ML-r²SCAN predicts that SnZn2Zr2 (Cm, #8) has a plasma energy ħω_p of 2.7 eV.

ML-r2SCAN+rVV10 gives the (0001) surface of MgHfBr6 (P-31c) a VBM depth below vacuum of 7.5 eV.